The following values are all machine-learning estimates of the named functional's results, rather than calculations or measurements. Some random noise has been added.

According to ML-predicted DFT-r2SCAN, the dopant segregation energy (best interface site relative to the semiconductor interior, negative if the interface is preferred) for a single titanium interstitial at the buried interface of a-Nb2O5-covered Si (001) (remark: an idealized interface; a learned potential made the glass) equals -1.3 eV.
ML-predicted DFT-r2SCAN puts the best-site segregation energy (interface minus semiconductor interior) for phosphorus substituting for Si at the interface that SiGe (001) forms with ZrIr3 (remark: an idealized interface) at -0.94 eV.
Entry for a substitutional tellurium atom at the a-Ti0.8Si0.2O2/SiGe (001) interface (remark: an idealized interface; a learned potential made the glass): ML-predicted DFT-r2SCAN segregation energy per atom (most stable interface position minus a position inside the semiconductor) = about -1.1 eV.
When substitutional carbon at the boundary between SiGe (001) and a film of Gd3Si5 (AlB2 type with ordered vacancies) (remark: an idealized interface) is treated with ML-predicted DFT-r2SCAN, the interfacial segregation energy is -1.8 eV.
What does ML-predicted DFT-r2SCAN give for the segregation energy per dopant atom of the Bi_Ge substitutional defect placed at the ScGe-on-Ge (111) interface (remark: an idealized interface)? -0.92 eV.
For the segregation energy (final minus initial energy as the dopant leaves the semiconductor interior for the best interface site) of the boron-on-Si substitution at the ScRh3 (relaxed from COD 2310176)/Si (001) interface (remark: an idealized interface), ML-predicted DFT-r2SCAN yields about -0.9 eV.
For carbon at an interstitial site at the boundary between Si (001) and a film of Pt3Pb (relaxed from COD 1523554) (remark: an idealized interface), the ML-predicted DFT-r2SCAN solute segregation energy (energy with the dopant at its preferred interface site less that with it in the semiconductor) is about -1.9 eV.
Next is an interstitial carbon atom at the plane of contact between TiGe2 (C54) and Si (111) (remark: an idealized interface), where ML-predicted DFT-r2SCAN puts the dopant segregation energy at -1.95 eV.
